Neither calculated nor measured, every value below is a machine-learned model's estimate of what the named method would find. Some random noise has been added.

Note that the estimated HSE06 interstitial-to-cluster binding energy for the Au_i defect added to the vacancy-dopant cluster S2V in diamond cubic Si (Fd-3m) (remark: all defects neutral) is 3.99 eV.
The value we adopt for the estimated HSE06 binding energy E_b (> 0 is attractive) for neutral pair from neutral constituents of the Hf_Si–Hfᵢ complex in diamond cubic silicon is 1.06 eV.
For a system consisting of an interstitial iron atom added to a vacant site bordered by four Te in substitutional positions in diamond cubic Si (Fd-3m), the estimated HSE06 incremental binding energy (separate cluster and interstitial minus the combined complex, all neutral) is about 0.4 eV.
The value we adopt for the estimated HSE06 pairing energy for neutral defects (energy cost of separating the pair) of the Ti_i–O_i pair in diamond-cubic germanium is about 1.60 eV.
The estimated HSE06 result for the binding energy (positive if they attract) (between neutral defects) of C on Ge's site next to Cu on Ge's site in diamond-cubic Ge (Fd-3m) is 0.6 eV.
Note on interstitial cobalt bound to a vacancy with four Ge on neighbouring lattice sites in Si (remark: all defects neutral): stepwise interstitial binding energy with estimated HSE06 is 3.93 eV.
System: a single lithium interstitial held at the dopant-decorated vacancy NV in diamond-cubic Ge (Fd-3m) (remark: all defects neutral); functional: estimated HSE06; incremental interstitial binding energy: about 2.5 eV.
